## SmCo2Ca [Pmma], Co and Ca on each other's sites, charge: 0
ML-DFT-r2SCAN results
energy to exchange two nearby atoms: 2.62 eV

## Y3Pt4Ge13 [R3c], Y and Ge on each other's sites, charge: 0
ML-DFT-r2SCAN results
energy to exchange two nearby atoms: 2.10 eV

## PdS [P4/mmm], Pd and S on each other's sites, charge: 0
ML-DFT-r2SCAN results
energy to exchange two nearby atoms: 3.35 eV

## CaNiO3 [Pnma], Ca and Ni on each other's sites, charge: 0
ML-r2SCAN+U results
energy to exchange two nearby atoms: 3.34 eV

## LiSmTe2 [R-3m], Li and Sm on each other's sites, charge: 0
ML-r2SCAN+rVV10 results
energy to exchange two nearby atoms: 0.95 eV

## SrCa8Hf6AlGa2 [P-4m2], Ga and Hf on each other's sites, charge: 0
ML-DFT-r2SCAN results
energy to exchange two nearby atoms: 0.67 eV

## InZr3N4 [Pm-3m], In and N on each other's sites, charge: 0
ML-DFT-r2SCAN results
energy to exchange two nearby atoms: 5.26 eV

## La11O15N [P1], N and O on each other's sites, charge: 0
ML-DFT-r2SCAN results
energy to exchange two nearby atoms: 0.26 eV

## luzonite-type InGa3As4, Ga and In on each other's sites, charge: 0
ML-r2SCAN+rVV10 results
energy to exchange two nearby atoms: -0.15 eV

## Ni8AlAs2 [Immm], Al and Ni on each other's sites, charge: 0
ML-DFT-r2SCAN results
energy to exchange two nearby atoms: 0.92 eV

## Ga4HfO8 [C2/m], Ga and Hf on each other's sites, charge: 0
ML-DFT-r2SCAN results
energy to exchange two nearby atoms: 0.73 eV

## AlInP2 [P321], In and Al on each other's sites, charge: 0
ML-r2SCAN+rVV10 results
energy to exchange two nearby atoms: -0.02 eV

## Cd2MnNpO6 [R-3], Np and Cd on each other's sites, charge: 0
ML-DFT-r2SCAN results
energy to exchange two nearby atoms: 1.05 eV

## Sr7Ge2NbN9 [C2/m], Ge and Nb on each other's sites, charge: 0
ML-DFT-r2SCAN results
energy to exchange two nearby atoms: 1.40 eV

## AlGa14BAs16 [F-43m], Al and Ga on each other's sites, charge: 0
ML-r2SCAN+rVV10 results
energy to exchange two nearby atoms: -0.14 eV

## Ti3MoPd2 [Cmmm], Pd and Mo on each other's sites, charge: 0
ML-DFT-r2SCAN results
energy to exchange two nearby atoms: 0.16 eV

## ZnMgTe2 [P-4m2], Mg and Zn on each other's sites, charge: 0
ML-r2SCAN+rVV10 results
energy to exchange two nearby atoms: -0.06 eV

## La3SbO7 [Cmcm], La and Sb on each other's sites, charge: 0
ML-DFT-r2SCAN results
energy to exchange two nearby atoms: 2.71 eV

## TaPaO5 [P21/c], Ta and Pa on each other's sites, charge: 0
ML-DFT-r2SCAN results
energy to exchange two nearby atoms: 1.09 eV

## Y3Ag3O8 [Immm], Ag and O on each other's sites, charge: 0
ML-DFT-r2SCAN results
energy to exchange two nearby atoms: 2.99 eV

## SrCaSn2Ge2 [P63/mmc], Sn and Ge on each other's sites, charge: 0
ML-DFT-r2SCAN results
energy to exchange two nearby atoms: 0.27 eV

## Sr3GdMnO6 [R-3c], Gd and Mn on each other's sites, charge: 0
ML-r2SCAN+U results
energy to exchange two nearby atoms: 1.85 eV

## Ti4WSi7 [P-1], W and Si on each other's sites, charge: 0
ML-DFT-r2SCAN results
energy to exchange two nearby atoms: 3.06 eV

## Mg2Pd6B [Fm-3m], Mg and Pd on each other's sites, charge: 0
ML-DFT-r2SCAN results
energy to exchange two nearby atoms: 1.81 eV